Surrogate-model predictions for possibly hypothetical materials (not first-principles results).

According to ML-r2SCAN meta-GGA, the (001) surface of CaSr3 [Pmmm] has a surface energy per unit area of 0.37 J m⁻².